Estimated by a model fitted to DFT

Im-3m Ta (110)/Pm-3m TiRu (111) interface by ML-r²SCAN+rVV10 -> work of separation 4.83 J/m²
Fm-3m TiN (100)/Cmcm InBr (010) interface by ML-r²SCAN+rVV10 (remark: this method failed a lab check: work of separation) -> work of separation 0.52 J/m²
Pnma Sr3SiO(010) on P4/mbm RbAlF4(111) by ML-r²SCAN+rVV10 -> work of separation 0.73 J/m²
P6_3/mmc Ti2AlN (0001)/Pnma Ni3B (010) interface by ML-r²SCAN+rVV10 -> work of separation 5.83 J/m²
Cmcm ZrSi (010)/R-3m Sb2Te3 (0001) interface by ML-r²SCAN+rVV10 (remark: this method failed a lab check: work of separation) -> work of separation 0.66 J/m²
Pm-3m FeCo(110) on Fm-3m CaF2(110) by ML-r²SCAN+rVV10 (remark: this method failed a lab check: work of separation) -> work of separation 0.85 J/m²
Pnma CaZrO3(100) on P-4m2 Ga2AsP(100) [zincblende (110)] by ML-r²SCAN+rVV10 -> work of separation 1.4 J/m²
Pm-3n Mo3Si(110) on F-43m ZnSe(110) by ML-r²SCAN+rVV10 (remark: this method failed a lab check: work of separation) -> work of separation 2.21 J/m²
I4/mmm Li2CN2 (100)/P4_2/nmc ZrO2 (001) interface by ML-r²SCAN+rVV10 -> work of separation 1.05 J/m²
P-62m TaN(10-10) on P-3m1 La2O3(0001) by ML-r²SCAN+rVV10 (remark: this method failed a lab check: work of separation) -> work of separation 2.46 J/m²
Fm-3m KCl(100) on P4/nmm SrHBr(001) by ML-r²SCAN+rVV10 -> work of separation 0.3 J/m²
Pm-3m YB6 (110)/I-42m Cu2ZnSiTe4 (110) interface by ML-r²SCAN+rVV10 (remark: this method failed a lab check: work of separation) -> work of separation 1.36 J/m²